According to ML-r²SCAN+rVV10, neutral V_O in AuRa3O4 (I4/mmm, no. 139) (O-rich limit) has an E_f of 2.21 eV.
According to ML-r2SCAN meta-GGA, neutral V_B in Nb5B3 (Amm2, no. 38) (B-rich limit) has an E_f of 3.01 eV.